Surrogate-model predictions

ML-estimated r²SCAN+rVV10 run on cubic palladium diantimonide (111)/cubic ZrRu(111) interface finished: separation work = 3.8 J m⁻²
ML-estimated r²SCAN+rVV10 run on cubic lithium fluoride (100)/tetragonal strontium disulfide (001) interface finished: separation work = 0.2 J m⁻²